Machine-learning estimates for known or invented materials (not simulated directly)

orthorhombic TiFeO(SO<sub>4</sub>) in Pnma, orthorhombic, (001) surface, from the bulk band edges by ML-r2SCAN+U → ionization energy 5.57 eV
(001) orthorhombic KH<sub>2</sub>PO<sub>2</sub> surface in Pnma, orthorhombic, from the bulk band edges by ML-HSE06 → ionization energy 6.92 eV
(100) cubic CaSeO<sub>4</sub> surface in P-43m, cubic, from the bulk band edges by ML-r2SCAN → ionization energy 8.46 eV
(01-12) trigonal ZnBe<sub>13</sub>S<sub>15</sub> surface in P3m1, trigonal, from the bulk band edges by ML-r2SCAN → ionization energy 5.86 eV
CrAsS in P213, (110) surface, from the bulk band edges by ML-r2SCAN → ionization energy 5.57 eV
(102) orthorhombic NaCdBr<sub>3</sub> surface in Pnma, orthorhombic, from the bulk band edges by ML-r2SCAN+rVV10 → ionization energy 7.13 eV
CaMg2Sb2 in I4/mmm, (001) surface, from the bulk band edges by ML-r2SCAN+rVV10 → ionization energy 3.02 eV
(10-10) hexagonal Nd<sub>3</sub>TaO<sub>4</sub>Cl<sub>6</sub> surface in P6<sub>3</sub>/m, hexagonal, from the bulk band edges by ML-HSE06 (remark: 4f levels left out) → ionization energy 9.22 eV
Bi2Ge4O11 in P42/m, (120) surface, from the bulk band edges by ML-r2SCAN → ionization energy 7.36 eV
(001) monoclinic CuMn(CO<sub>3</sub>)<sub>2</sub> surface in P2<sub>1</sub>/c, monoclinic, from the bulk band edges by ML-HSE06 → ionization energy 7.69 eV
(110) tetragonal BiIn<sub>2</sub>S<sub>4</sub> surface in P4/nnc, tetragonal, from the bulk band edges by ML-r2SCAN → ionization energy 5.57 eV
(010) triclinic KZnGeAs<sub>2</sub> surface in P-1, triclinic, from the bulk band edges by ML-r2SCAN+rVV10 → ionization energy 3.67 eV
(010) orthorhombic Al<sub>4</sub>SnO<sub>7</sub> surface in Pmn2<sub>1</sub>, orthorhombic, from the bulk band edges by ML-r2SCAN → ionization energy 7.02 eV
(001) monoclinic Rb<sub>2</sub>La<sub>3</sub>InGeO<sub>9</sub> surface in Pm, monoclinic, from the bulk band edges by ML-HSE06 → ionization energy 4.40 eV
(100) monoclinic Tm<sub>2</sub>CuO<sub>4</sub> surface in P2<sub>1</sub>/c, monoclinic, from the bulk band edges by ML-r2SCAN+U (remark: 4f levels left out) → ionization energy 5.68 eV
(110) tetragonal SiB<sub>2</sub>O<sub>4</sub> surface in P4<sub>2</sub>/mnm, tetragonal, from the bulk band edges by ML-r2SCAN → ionization energy 6.57 eV
(0001) rhombohedral Cs<sub>2</sub>NaGa<sub>3</sub>F<sub>12</sub> surface in R-3m, rhombohedral, from the bulk band edges by ML-HSE06 → ionization energy 8.50 eV
(02-21) rhombohedral Ca<sub>3</sub>Te<sub>3</sub>Os<sub>2</sub>Se<sub>2</sub>S<sub>11</sub> surface in R-3m, rhombohedral, from the bulk band edges by ML-HSE06 → ionization energy 5.38 eV
(010) orthorhombic CaTi<sub>5</sub>O<sub>11</sub> surface in Pnma, orthorhombic, from the bulk band edges by ML-HSE06 → ionization energy 7.83 eV
(013) orthorhombic Cs<sub>3</sub>NaTiO<sub>4</sub> surface in Amm2, orthorhombic, from the bulk band edges by ML-r2SCAN → ionization energy 3.28 eV
(100) monoclinic C<sub>12</sub>H<sub>6</sub>Cl<sub>2</sub>Cu<sub>2</sub>FeN<sub>8</sub> surface in C2/c, monoclinic, from the bulk band edges by ML-r2SCAN+rVV10 → ionization energy 4.67 eV
(110) tetragonal Cs<sub>2</sub>GeBr<sub>5</sub>F surface in I4mm, tetragonal, from the bulk band edges by ML-r2SCAN → ionization energy 6.46 eV
(101) tetragonal ordered Mg<sub>0.5</sub>Zn<sub>0.5</sub>Te surface in I-42d, tetragonal, from the bulk band edges by ML-HSE06 → ionization energy 6.17 eV
(11-1) monoclinic Ba<sub>4</sub>Na<sub>3</sub>Mg<sub>2</sub>Al<sub>3</sub>Sb<sub>8</sub> surface in P2<sub>1</sub>/c, monoclinic, from the bulk band edges by ML-r2SCAN+rVV10 → ionization energy 3.69 eV